# ML estimates (not calculations)

According to ML-r2SCAN, MnErSi (space group Pnma, No. 62) has an elastic shear modulus of 63 GPa.
According to ML-r2SCAN+rVV10, MgY2Te4 (space group Pnma) has an elastic shear modulus of 16.5 GPa.
According to ML-r2SCAN, TiSc2Ag2Se6 (space group P-31m, No. 162) has an elastic shear modulus of 19.8 GPa.
According to ML-r2SCAN+U, SrBe2Si3S3O6 (space group Pmm2) has an elastic shear modulus of 43.4 GPa.
At the ML-r2SCAN+rVV10 level, InTlK2Se4 (space group I-4, No. 82) shows an elastic shear modulus of 8.2 GPa.
At the ML-r2SCAN+rVV10 level, AlO (space group I4/m) shows an elastic shear modulus of 33.0 GPa.
At the ML-r2SCAN level, Ca3GeO5 (space group Cm) shows an elastic shear modulus of 44.6 GPa.
According to ML-r2SCAN, Li8Ge12B32Cl (space group R-3m, No. 166) has an elastic shear modulus of 72 GPa.